# Output of a DFT surrogate for materials that may not exist (not calculations)

TaTe5 [Cmcm]; ML-HSE06 hybrid DFT; predicted band gap 0.0 eV
Cd2GeSe4 [Pc]; ML-DD-RSH-CAM with spin-orbit coupling; predicted band gap 2.4 eV
Ge2MnTe4 [Imma]; ML-HSE06 hybrid DFT; predicted band gap 0.0 eV
CrTaO4F3 [Cc]; ML-HSE06 hybrid DFT; predicted band gap 3.9 eV
Rb9Tl9Bi2Te12 [P31c]; an ML model of an optimally tuned hybrid with spin-orbit coupling; predicted band gap 1.2 eV
AuSO4 [Pbca]; an ML model of an optimally tuned hybrid with spin-orbit coupling; predicted band gap 4.0 eV
NaBaLaTe3 [Cmcm]; ML-HSE06 hybrid DFT; predicted band gap 2.0 eV
KLiHgSiSe4 [Pc]; ML-HSE06 hybrid DFT; predicted band gap 2.5 eV
Mg3Zn2Fe5Ag5F25 [P21]; ML-HSE06 hybrid DFT; predicted band gap 2.4 eV
K2BeSiSe4 [P-6m2]; ML-HSE06+D3; predicted band gap 2.8 eV
Ca2OCl2 [C2/c]; ML-HSE06 hybrid DFT; predicted band gap 5.8 eV
KAlSnP2 [R3m]; ML-HSE06 hybrid DFT; predicted band gap 1.4 eV
Zr2Sn3O10 [Cmm2]; ML-QSGW; predicted band gap 5.6 eV
SrMn2O4 [P63/mcm]; ML-HSE06 hybrid DFT; predicted band gap 3.6 eV
LiRb2Bi3S6 [C2/m]; ML-HSE06 hybrid DFT; predicted band gap 2.2 eV
K4RbLiNp2Br12 [P21]; ML-HSE06 hybrid DFT; predicted band gap 3.7 eV
SrHfBe6N6 [Pmmn]; ML-HSE06 hybrid DFT; predicted band gap 3.2 eV
NiCu2GeS4 [P3121]; ML-HSE06 hybrid DFT; predicted band gap 1.5 eV
LiTaY2O6 [R3]; ML-HSE06 hybrid DFT; predicted band gap 6.2 eV
Fr2Cs2CaZn3F12 [P31m]; ML-HSE06 hybrid DFT; predicted band gap 6.8 eV
BiMn(SbO4)2 [R-3]; ML-HSE06 hybrid DFT; predicted band gap 2.2 eV
C3H3O2Br [Cmc21]; ML-DD-r2SCANH with spin-orbit coupling; predicted band gap 6.5 eV
Ag7InAl8S16 [P312]; ML-DD-r2SCANH with spin-orbit coupling; predicted band gap 2.4 eV
Sr5Zn4(AsO4)6 [I4122]; ML-HSE06 hybrid DFT; predicted band gap 4.5 eV